These notes report only estimates from a machine-learned model of what the named methods would give, not calculations or measurements. Some random noise has been added.

The binding energy (positive if they attract) (between neutral defects) for a defect pair of an oxygen vacancy and a tungsten interstitial defect (V_O–W_i) in ordered Hf0.5Zr0.5O2 (Pc, no. 7, long-range-ordered alloy), according to ML-HSE, is about 1.6 eV.
If ML-r²SCAN is used for the Cr interstitial placed at the Cd-on-Si(111) interface (remark: an idealized interface), the resulting interfacial dopant segregation energy is -0.60 eV.
The value we adopt for the ML-HSE complex binding energy (sum of the two neutral formation energies minus that of the neutral pair) of the nearest-neighbour configuration of Br on the S sublattice and one Pd atom adsorbed on the sheet in single-layer MoS2 is about 0.89 eV.
Within the ML-r²SCAN approximation, the best-site segregation energy for N at a site normally held by Si at the interface between ErLaO3 and Si(001) (remark: an idealized interface; a learned potential made the glass) takes the value -1.8 eV.
For a Mg–Zr defect pair (Mg_Si–Zr_Si) in diamond cubic Si (No. 227), ML-HSE gives the association energy (> 0 is attractive) for neutral pair from neutral constituents as 2.0 eV.
Note that the ML-HSE complex binding energy for neutral pair from neutral constituents (positive if bound) for sodium at an interstitial site neighboring the oxygen self-interstitial (Na$_{\mathrm{i}}$–O$_{\mathrm{i}}$) in cuprite Cu$_2$O is about 1.4 eV.
In ML-r²SCAN+rVV10, the relaxed adhesion energy (work per area to split the interface, minimized over which surface keeps the impurity) associated with the Co(0001)/SiO2(0001) (quartz structure) interface after the addition of H at 4.9 atoms per nm² (remark: this method failed a lab check: a work of adhesion's change between two substrates) is 0.35 J/m2.
Applied to a Bi-on-Hf substitution complexed with an O vacancy in orthorhombic hafnium oxide (Pca21, orthorhombic), ML-HSE gives the binding energy E_b (neutral pair from neutral constituents, isolated defects minus complex) as 2.3 eV.
For a hydrogen dopant on an oxygen site neighboring interstitial silver in wurtzite BeO (P6₃mc), the binding energy (positive if they attract) (between neutral defects) expected from ML-HSE is 6.6 eV.
In this work, the impurity-modified work of separation for Pd(111) deposited over O at a coverage of 1/2 ML on SrSnO3(001) (orthorhombic perovskite structure) (remark: this method failed a lab check: a work of adhesion's change between two substrates) at the ML-r²SCAN+rVV10 level is 1.1 J/m2.
The binding energy (positive if they attract) (between neutral defects) for the Ta_Ga–B_i pair in GaSb-I, according to ML-HSE, is 2.42 eV.
Estimated E_bind (positive = bound) for neutral defects for interstitial F next to interstitial Mo in ceria (CeO2) (Fm-3m) (ML-HSE): 2.39 eV.
